# ML estimates for materials that may not exist (not first-principles results)

ML-DFT (r2SCAN) run on tetragonal AlIr2Zn4 [P42/mnm, No. 136] finished: R_min at the reflectivity dip = 40 %
ML-DFT (r2SCAN) run on tetragonal Ni5Zn4In [P4/mmm, No. 123] finished: solar absorptance αs (opaque) = 38 %
ML-r2SCAN+rVV10 run on hexagonal ZnMnMo3O8 [P63mc, No. 186] finished: C44 = 47 GPa
ML-r2SCAN + spin-orbit coupling run on monoclinic CaMg(O2)2 [P21/c, No. 14] finished: spin-splitting strength α in the conduction band = 0.000 eV Å
ML-DFT (r2SCAN) run on GaNbO4 [I41md] finished: (k_t²)_max = 0.9 %
ML-DFT (r2SCAN) run on rhombohedral RbYB6O11 [R-3m, No. 166], temperature: 300 K finished: κ_lat (c axis) = 1.2 W/(m·K)
ML-DFT (r2SCAN) run on Sr2Pt2Ga [P-62m] finished: Im ε_inter at ħω = 0.75 eV = 42
ML-r2SCAN+rVV10 run on orthorhombic Na2CdCl4 [Cmmm, No. 65] finished: Young's modulus = 32 GPa
ML-DFT (r2SCAN) run on monoclinic Sc3Ti3P2N2 [Cm, No. 8] finished: optical dielectric constant (imaginary part, 633 nm) = 15
ML-DFT (r2SCAN) run on tetragonal MnPtPd2 [I4/mmm, No. 139] finished: Fermi-level density of states = 0.9 per eV per atom
ML-hybrid DFT (HSE06) run on monoclinic C5H5NO3SMg [P21/c, No. 14] finished: predicted Eg (with SOC) = 4.0 eV
ML-DFT (r2SCAN) run on orthorhombic PdRhPt [Pnma, No. 62] finished: Re εr at 633 nm wavelength = -27